Surrogate-model predictions

According to estimated r2SCAN+rVV10, the V-terminated V2AlC(0001)/Cd(0001) interface (remark: this method has passed no lab check, and failed one on pairs that react) has an ideal work of separation of 2.6 J/m².
According to estimated r2SCAN+rVV10, a tetragonal CuGaSe2(103)/trigonal La2O2Se(01-11) stack has an ideal work of separation of 0.6 J/m².
At the estimated r2SCAN+rVV10 level, R-3m RbSmO2(0001) on I4/mmm Bi2O2Te(101) shows an ideal work of separation of 0.4 J/m².
According to estimated r2SCAN+rVV10, a cubic Fe(100)/NaCl-type NaH(100) stack (remark: this method failed a lab check: work of separation) has an ideal work of separation of 1.2 J/m².
According to estimated r2SCAN+rVV10, a cubic TbHg(110)/cubic Cu3Au(111) stack has an ideal work of separation of 2.5 J/m².
At the estimated r2SCAN+rVV10 level, P63/mmc NiAs(10-11) on P63/mmc Ti2GaC(0001) shows an ideal work of separation of 4.5 J/m².
At the estimated r2SCAN+rVV10 level, an orthorhombic BaPd(010)/tetragonal AlInAs2(100) [zincblende (110)] stack (remark: this method failed a lab check: work of separation) shows an ideal work of separation of 0.9 J/m².
According to estimated r2SCAN+rVV10, a hexagonal Hf5Ge3(10-11)/cubic YPt3(110) stack has an ideal work of separation of 4.8 J/m².